Reminder to self: ML-estimated thermal conductivity of La2Se7Sn2 = 0.68 W/(m K).